Properties predicted by machine learning for known or invented materials:

Within ML-r2SCAN with HSE06 band edges, the interface between PdSi and α-Ga2O3 (0001) (remark: this method failed a lab check) is found to have an electron barrier height of 0.65 eV.